Rough figures, taken from calculations and perturbed at random.

For GaP/AlP0.9375Sb0.0625 on GaP(001), the valence band discontinuity ΔE_v (positive if higher in GaP) expected from approximate HSE06 + spin-orbit coupling is about 0.19 eV.
If you need the interface segregation energy E_seg with respect to bulk Si for In substituting for Ge or Si at the Ge/Si(001) heterointerface (0.84·10¹⁴ at./cm²), approximate r2SCAN gives about -0.5 eV.
In the approximate r2SCAN (VASP, relaxed) description of a-Ti0.50Si0.50/Si interface model 23 with Sb_Si in plane 3 (site 1, 4 Si in the first shell), the electron barrier height shift is -0.3 eV.
If approximate r2SCAN is used for the N-doped Ru (10-11) grain boundary (dopant at interstitial position 3, cell enlarged 2-fold), the resulting segregation energy per defect is about -0.39 eV.
Modelling I4/mmm TiAl3(112) on F-43m AlAs(110) (remark: this method failed a lab check: a barrier's change between two metals on one substrate) with approximate r2SCAN+rVV10 with HSE06 band edges, one finds that the Φ_Bp is 1.4 eV.
For the valence band discontinuity ΔE_v (positive if higher in ZrO2) of the ZrO2 (101) [P42/nmc]/Bi2GeTe4 (0001) [R-3m] heterojunction, approximate r2SCAN+rVV10 with HSE06 band edges yields -2.58 eV.
